Estimates, from a fitted model

Columns: ML-estimated band gap [eV]; ML-estimated Debye temperature [kelvin]
Fe1.2Ge1.8O4 is 2.36, 443
CuCdC4O4N4 is 3.32, 240
K2Cd(GeSe3)2 is 2.19, 169
AsNO is 3.57, 344
Rb0.8Cs0.2ZnN is 1.38, 266
Hg0.99In0.01O is 2.26, 143
Ca3Al2H6S0.5Se0.5O8F8 is 6.76, 463
K2MnGe3Se8 is 2.01, 172
Nd2Se0.08S0.92O2 is 4.10, 371
SrInCuTe3 is 1.12, 173
NaNdP2S7 is 2.76, 252
MnSe3 is 1.25, 223
NaGaS2 is 3.55, 265
CsSbMo0.4S1.6O8 is 2.97, 238
Li0.95Zn0.05Ge1.87Ga0.13N3 is 3.75, 627
ZnGe2S2N2 is 3.00, 394
Rb2Ti0.3Hf0.7Cu2S4 is 2.18, 241
Ba3Si6(NS6)2 is 3.93, 288
CuMg(SeO4)2 is 3.12, 389
SrSe0.03O0.97 is 5.27, 419
Cs6Dy21S34I is 2.36, 231
Cd8Al5O15F is 3.40, 403
Al3Pb5Cl14.25F4.75 is 4.63, 175
TlTe0.2InSe1.8 is 1.47, 147
Lu0.4Er0.6VO4 is 3.65, 411
BiSe3 is 0.72, 155
Cs2LiVTe4 is 1.08, 112
Co2TeO4 is 2.85, 372
NaSiNO is 5.61, 677
Cs4EuGa5P5Se11 is 1.76, 166
In0.06Sb1.94O3 is 3.19, 264
Bi2Te0.2Se2.8 is 0.38, 176